scandium zirconium iridium antimonide (Sc₃Zr₃IrSb₂) in P6̄2m by ML-GGA-PBEsol → DOS at the Fermi level 1.2 per eV per atom
Nb-Pd compound NbPd₄ in R3̄m by ML-optB86b-vdW → DOS at the Fermi level 0.7 per eV per atom
Mn-Ru-Sn compound Mn₉RuSn₂ in P3̄m1 by ML-r²SCAN → DOS at the Fermi level 0.6 per eV per atom
Y-Rh-Ir-Al compound YRhIr₂Al₄ in R3̄m by ML-r²SCAN → DOS at the Fermi level 0.31 per eV per atom